According to ML-r²SCAN+rVV10, MoSi₂(110) with a CuZn(110) overlayer (remark: this method failed a lab check) has a work of separation of 2.97 J/m². According to ML-r²SCAN+rVV10, Ru(0001) on Mo2C(101) (ζ-Fe2N structure) (remark: this method failed a lab check) has a work of separation of 4.55 J/m².